## Na₄GeS₄ (P4̄2₁c)
ML-r2SCAN results
ΔE(VB1–VB2): 0.00 eV

## Ir₃Si₅ (P2₁/c), B-on-Si substitution, defect formation energy minimized over growth conditions
ML-r2SCAN with HSE06 band edges results
remark: further charges may be stable
E_form at the VBM (q = 0): 1.5 eV

## La₂Ru₇B₈ (P4₂/m)
ML-r2SCAN results
minimum unscreened plasma energy over polarizations: 1.2 eV

## Na₃BrO₄ (Pmn2₁)
ML-r2SCAN results
electron effective mass along c: 2.1 mₑ

## Ca₂MgBiSb (Cmc2₁)
ML-r2SCAN and r2SCAN+rVV10 results
sub-bandgap reflectance: 0.27

## Ca₂BeO₂Cl (R3̄m), 300 K
ML-r2SCAN results
lattice component of thermal diffusivity: 4 mm²/s

## Ba2In2Se5 (C2/c)
ML-r2SCAN + spin-orbit coupling results
magnitude of the valence-band spin splitting: 0.0 meV

## Mg3Al3N5 (P-1)
ML-r2SCAN results
Debye temperature TD: 802 K

## MgZnIr₄S₈ (P1)
ML-r2SCAN+U results
estimated V(dE_g/dV): -1.2 eV

## NbTiGa₄ (F4̄3m)
ML-r2SCAN results
reflectivity at 550 nm: 53 %

## Ba₃TlAu₆S₅ (P31m)
ML-r2SCAN+rVV10 results
energy separation between the two lowest conduction bands: 0.4 eV

## Y₈Si₃PS₃ (P6₃mc)
ML-r2SCAN+rVV10 results
Im ε_inter at ħω = 0.5 eV: 28